Surrogate-model predictions

Sr(10-11) (P63/mmc) covered by Sn(110) (I41/amd) | surrogate r²SCAN+rVV10 | work of separation (WoS): 1.77 J m⁻²
P63/mmc TiSe(10-10) on Fm-3m Ni(111) | surrogate r²SCAN+rVV10 | work of separation (WoS): 2.65 J m⁻²